Q: What does ML-r2SCAN+rVV10 give for Cd4 Ge3 Rb1 (P4/mmm) (remark: without LO-TO splitting)?
A: The highest Γ-point phonon frequency is 209 cm^-1.

Q: What does ML-DFT-HSE06 give for Eu2BBiO6 (R3m)?
A: The predicted energy gap is 2.3 eV.

Q: What does ML-r2SCAN+rVV10 give for Po(100) [Pm-3m] with a TiN(100) [Fm-3m] overlayer (remark: this method failed a lab check)?
A: The work of separation W<sub>sep</sub> is 0.9 J m-2.

Task: estimate the ML-DFT-r2SCAN result for Al7 Co1 Cu7 Ge8 Te29 (I-4) (temperature: 300).
Answer: mean κ<sub>lat</sub> at 300 K with no phonon–isotope scattering (r2SCAN phonon BTE) 3 W m⁻¹ K⁻¹